formula	functional	remark	elastic modulus (E) [GPa]
a-Y34W31Sb11S24	ML-r2SCAN+rVV10	a learned potential made the glass	88
amorphous Y81Al13Se6 oxide	ML-r2SCAN+rVV10	a learned potential made the glass	113
a-Si0.63B0.37O1.656N0.106	ML-r2SCAN+rVV10	a learned potential made the glass	52.3
a-Cr5Si12B26P57	ML-DFT (r2SCAN)	a learned potential made the glass; the modulus is about 15% above a fully relaxed glass's	92
a-Si0.78Mg0.22O1.166N0.41	ML-r2SCAN+rVV10	a learned potential made the glass	116
a-(B2O3)0.65(Nb2O5)0.35	ML-r2SCAN+rVV10	a learned potential made the glass	47.5
a-(SiO2)0.656(GeO2)0.286(Ga2O3)0.058	ML-r2SCAN+rVV10	a learned potential made the glass	59
amorphous Si73Te27 oxide	ML-r2SCAN+rVV10	a learned potential made the glass	56
a-(SiO2)0.824(B2O3)0.099(MgO)0.077	ML-r2SCAN+rVV10	a learned potential made the glass	59
amorphous Si85Fe15 oxynitride with 36% N	ML-r2SCAN+rVV10	a learned potential made the glass	126
a-Zn46Ga17Te37	ML-r2SCAN+rVV10	a learned potential made the glass	45.2
a-(Ga2O3)0.402(In2O3)0.238(ZrO2)0.361	ML-r2SCAN+rVV10	a learned potential made the glass	116